Crystal, Space group, System, Theory, Remark, Result
Zr2Si contact to AlN (0001), -, -, ML-DFT (r2SCAN), -, interface energy 1.99 J/m²
interface of β-Al0.75In0.25GaO3 with β-AlGaO3 grown on β-Al0.5In0.5GaO3(010), -, -, an ML model of a dielectric-dependent hybrid + SOC, this method failed a lab check, hole barrier from the first layer into the second 0.02 eV
Pd2Cu2AgGa2, R-3, -, ML-DFT (r2SCAN), -, shear modulus 32.3 GPa
ordered K0.25Na0.75CdF3, Im-3, "(301) slab, from the bulk band edges", ML-hybrid DFT (HSE06), -, ionization energy 8.42 eV
Lu(ZrO3)F, C2, -, ML-DFT (r2SCAN), -, electronic permittivity 3.98
"Ge–Si–Sb–Te glass (6 at.% Ge, 19 at.% Si, 19 at.% Sb and 56 at.% Te)", -, -, ML-hybrid DFT (HSE06), a learned potential made the glass, predicted gap without tail states 1.52 eV
K2Sn(NH2)6, P-3, -, ML-r2SCAN and r2SCAN+rVV10, -, electronic permittivity 2.75
LaScRhRuO6, P21, -, ML-DFT (r2SCAN), -, mean lattice thermal conductivity with one isotope of each element at 300 K by the Boltzmann equation in r2SCAN 6.7 W/(m K)
Rb2AsCl3F2, P-1, -, ML-hybrid DFT (HSE06), -, predicted band gap 4.94 eV
Th3SiPON, R3m, "(20-25) slab, from the bulk band edges", ML-hybrid DFT (HSE06), -, ionization energy 3.63 eV
Ba2AlSn2, C2/m, -, ML-hybrid DFT (HSE06), -, predicted band gap 0.00 eV
Ca2SiF6, P-3m1, -, ML-DFT (r2SCAN), -, hole mass 2.01 m_e
MoTe4Si3, Cmcm, (201) slab, ML-DFT (r2SCAN), -, work function 4.67 eV
Ba3Tl3Cr11O30, P-1, "(1-31) slab, from the bulk band edges", ML-hybrid DFT (HSE06), -, ionization energy 6.72 eV
"amorphous SiO2/HfO2 with a mixed-oxide dipole layer (75% U, 25% Cs)", -, -, ML-DFT (r2SCAN), a learned potential made the glass; this method failed a lab check; the HfO2 is largely crystalline, threshold shift -0.551 V
CuZrO2, C2/m, (31-1) surface, ML-r2SCAN+U, -, surface energy 0.77 J/m2